Surrogate-model predictions

Pm-3m ScPt3(100) on Cmcm BaZnOS(010) | ML-estimated r2SCAN+rVV10 (remark: this method failed a lab check: work of separation) | work per unit area to separate the interface into two free surfaces 1.42 J m⁻²
Cmcm YGe3(010) on Pbca ZnSb(100) | ML-estimated r2SCAN+rVV10 (remark: this method failed a lab check: work of separation) | work per unit area to separate the interface into two free surfaces 1.45 J m⁻²